Output of a DFT surrogate for real and hypothetical materials (not calculations):

Within ML-r2SCAN+rVV10, glassy Zr-Ta-Te-O (cation ratio Zr:Ta:Te = 56:24:20) (remark: a learned potential made the glass) is found to have a formation energy per atom (E_form) of -3.00 eV/atom.

glassy Zn-Sn-Ta-Hf-O (cation ratio Zn:Sn:Ta:Hf = 44:24:20:12) was studied in ML-r2SCAN+rVV10 (remark: a learned potential made the glass), where its formation energy per atom (E_form) equals -2.30 eV/atom.

glassy Zn-Ga-W-O (cation ratio Zn:Ga:W = 52:36:12) was studied in ML-r2SCAN+rVV10 (remark: a learned potential made the glass), where its formation energy per atom (E_form) equals -1.85 eV/atom.

Within ML-r2SCAN+rVV10, glassy Hf-La-Nb-Sr-O (cation ratio Hf:La:Nb:Sr = 31:28:23:18) (remark: a learned potential made the glass) is found to have a formation energy per atom (E_form) of -3.49 eV/atom.

Within ML-r2SCAN+rVV10, glassy Zr31.5Sr7.4O42.8N18.3 (remark: a learned potential made the glass) is found to have a formation energy per atom (E_form) of -2.97 eV/atom.

amorphous Mo78Ba22 oxide was studied in ML-r2SCAN+rVV10 (remark: a learned potential made the glass), where its formation energy per atom (E_form) equals -2.52 eV/atom.

Within ML-r2SCAN+rVV10, glassy Zn-Sn-W-O (cation ratio Zn:Sn:W = 47:40:13) (remark: a learned potential made the glass) is found to have a formation energy per atom (E_form) of -1.78 eV/atom.

Within ML-r²SCAN, amorphous Ti27Zr71B2 (remark: a learned potential made the glass) is found to have a formation energy per atom (E_form) of 0.14 eV/atom.

amorphous Ge35Ga18Se47 was studied in ML-r2SCAN+rVV10 (remark: a learned potential made the glass), where its formation energy per atom (E_form) equals -0.26 eV/atom.

glassy Al41Si1.7O41.8N15.5 was studied in ML-r2SCAN+rVV10 (remark: a learned potential made the glass), where its formation energy per atom (E_form) equals -2.66 eV/atom.

amorphous Sb22Ge5Te66Se7 was studied in ML-r2SCAN+rVV10 (remark: a learned potential made the glass), where its formation energy per atom (E_form) equals 0.02 eV/atom.

glassy iron-silicon-boron-phosphorus (55 at.% Fe, 17 at.% Si, 4 at.% B and 24 at.% P) was studied in ML-r²SCAN (remark: a learned potential made the glass), where its formation energy per atom (E_form) equals -0.09 eV/atom.

glassy Ca21.1Si20.2La1.7O42.7N14.2 was studied in ML-r2SCAN+rVV10 (remark: a learned potential made the glass), where its formation energy per atom (E_form) equals -2.76 eV/atom.

glassy Zr-Al-Te-O (cation ratio Zr:Al:Te = 55:36:9) was studied in ML-r2SCAN+rVV10 (remark: a learned potential made the glass), where its formation energy per atom (E_form) equals -3.28 eV/atom.

glassy Zr-La-Ti-O (cation ratio Zr:La:Ti = 69:18:13) was studied in ML-r2SCAN+rVV10 (remark: a learned potential made the glass), where its formation energy per atom (E_form) equals -3.67 eV/atom.

glassy B:H (20 at.% H, ρ = 1.725 g/cm³) was studied in ML-r2SCAN+rVV10 (remark: a learned potential made the glass), where its formation energy per atom (E_form) equals 0.16 eV/atom.

Within ML-r2SCAN+rVV10, amorphous Si35Zr27Y22Hf16 oxynitride with 13% N (remark: a learned potential made the glass) is found to have a formation energy per atom (E_form) of -3.20 eV/atom.

Within ML-r2SCAN+rVV10, amorphous Ga34Ge33Se33 (remark: a learned potential made the glass) is found to have a formation energy per atom (E_form) of -0.29 eV/atom.

glassy antimony-selenium-sulfur (11 at.% Sb, 48 at.% Se and 41 at.% S) was studied in ML-r2SCAN+rVV10 (remark: a learned potential made the glass), where its formation energy per atom (E_form) equals 0.05 eV/atom.

Within ML-r2SCAN+rVV10, amorphous Hf66P34 oxide (remark: a learned potential made the glass) is found to have a formation energy per atom (E_form) of -3.28 eV/atom.

Within ML-r2SCAN+rVV10, glassy SiN0.099 (ρ = 2.283 g/cm³) (remark: a learned potential made the glass) is found to have a formation energy per atom (E_form) of 0.13 eV/atom.

glassy germanium-arsenic-selenium (27 at.% Ge, 49 at.% As and 24 at.% Se) was studied in ML-r2SCAN+rVV10 (remark: a learned potential made the glass), where its formation energy per atom (E_form) equals 0.01 eV/atom.

Within ML-r2SCAN+rVV10, glassy B16.7Si15.1La8O45.7N14.4 (remark: a learned potential made the glass) is found to have a formation energy per atom (E_form) of -2.51 eV/atom.

glassy B-K-Si-O (cation ratio B:K:Si = 38:32:30) was studied in ML-r2SCAN+rVV10 (remark: a learned potential made the glass), where its formation energy per atom (E_form) equals -2.64 eV/atom.